SrMo2(P2O7)2 (P1), at 300 K; ML-r2SCAN+U; four phonon percent of heat carrying phonons scattering: 24
Cs3Lu2F9 (P63/mmc), calculated at 300 K; ML-r2SCAN+U; four phonon percent of heat carrying phonons scattering: 17